# Properties predicted by machine learning for known or invented materials (not calculations)

Q: What does ML-r2SCAN+rVV10 with HSE06 band edges give for a VIr₃(111)/magnesium oxide (100) stack (remark: this method failed a lab check)?
A: The ΦBn is 3.58 eV.

Task: estimate the ML-r2SCAN+rVV10 with HSE06 band edges result for a Zr₃Te(101)/strontium yttrium oxide (100) stack (remark: this method failed a lab check).
Answer: ΦBn 1.25 eV

Task: estimate the ML-r2SCAN+rVV10 with HSE06 band edges result for a BiTi₈O₇(010)/GeAsSe(001) stack (remark: this method failed a lab check).
Answer: ΦBn 0.79 eV

Task: estimate the ML-r2SCAN+rVV10 with HSE06 band edges result for a Ti₅Te₄(110)/bismuth selenide (0001) stack (remark: this method failed a lab check).
Answer: ΦBn -0.93 eV

Q: What does ML-r2SCAN+rVV10 with HSE06 band edges give for a titanium nitride (100)/Sr₄P₂O(001) stack, coincidence cell 3 (remark: this method failed a lab check)?
A: The ΦBn is 0.28 eV.

Task: estimate the ML-r2SCAN+rVV10 with HSE06 band edges result for a nickel carbide (01-12)/AgScO₂(0001) stack (remark: this method failed a lab check).
Answer: ΦBn 2.30 eV

Task: estimate the ML-r2SCAN+rVV10 with HSE06 band edges result for Fm-3m Co2MnAl(100) on F-43m TiCoSb(100) (remark: this method failed a lab check).
Answer: ΦBn 0.59 eV

Task: estimate the ML-r2SCAN+rVV10 with HSE06 band edges result for a TiW(100) [bcc (100)]/SrIn₂P₂(0001) stack (remark: this method failed a lab check).
Answer: ΦBn 0.83 eV